These calculated values have been blurred a little, so none is exact

* 2H-AlN, Cd on Al's site: approximate HSE06 transition level above valence band (+1/0) 0.63 eV
* HfZrO4 (space group Pc), Ta_Hf-H_i complex, an ordered alloy: approximate HSE06 CBM-referenced depth of ε(+2/0) 2.07 eV
* corundum (Al2O3), Fe on the Al site: approximate HSE06 transition level above valence band (+2/+1) 0.69 eV
* wurtzite GaN, complex of As at a N site and Be replacing a Ga atom: approximate HSE06 (remark: As_N–Be_Ga can rearrange into a lower defect) energy of the +2/+1 transition above the valence band top 0.27 eV
* HfO2 (space group Pca21), nearest-neighbour configuration of substitutional Ta on the Hf site and Mg substituting for Hf: approximate HSE06 ε(-1/-2) above the valence band maximum 5.42 eV
* cubic InP (space group F-43m), 1NN complex of Si on the In sublattice with a single In vacancy: approximate HSE06 (remark: Si_In–v_In can rearrange into a lower defect; v_In can rearrange into a lower defect) reaction energy gain for Si_In(+1) + v_In(-1) → Si_In–v_In(0) 0.53 eV
* rhombohedral LaAlO3 (space group R-3c), Mg substituting for Al: approximate HSE06 0/-1 ionization level above the VBM 0.65 eV
* C (space group Fd-3m), Mg substituting for C as a nearest neighbour of a single O atom replacing C: approximate HSE06 fixed-charge binding energy for Mg_C(0) + O_C(+1) → Mg_C–O_C(+1) 5.51 eV
* β-Ga2O3 (space group C2/m), Ca_Ga-Ga_i complex: approximate HSE06 binding energy with the Fermi level at the host's own trapped hole's level 1.05 eV
* silicon, Te at a site normally held by Si and B at a site normally held by Si on neighbouring sites: approximate HSE06 E_C − ε(+1/0) 0.55 eV
* SiGe (space group F-43m), Ca on interstitial sites carrying total charge +2, ordered zinc-blende: approximate HSE06 migration barrier (in all three dimensions) 1.36 eV
* ZrO2, Sn interstitial carrying total charge 0, monoclinic: approximate r2SCAN migration barrier (along [1 0 1]) 2.34 eV
* crystalline InGaZnO4, with Ga and Zn ordered in rows, complex of F replacing an O atom and a H interstitial: approximate HSE06 charge-conserving binding energy for F_O(+1) + H_i(+1) → F_O–H_i(+2) 0.41 eV
* 4H-SiC, P on the C sublattice and substitutional Ge on the Si site on neighbouring sites: approximate HSE06 pair binding energy (Ge_Si(0) + P_C(+1) → Ge_Si–P_C(+1)) 0.16 eV
* hexagonal La2O3, Ge in place of one La atom: approximate HSE06 transition level for +1/-1 relative to the VBM 3.67 eV
* fluorite CaF2, nearest-neighbour pair of substitutional Y on the Ca site and a vacancy on the F sublattice: approximate HSE06 charge-conserving binding energy for Y_Ca(0) + v_F(-1) → Y_Ca–v_F(-1) 1.04 eV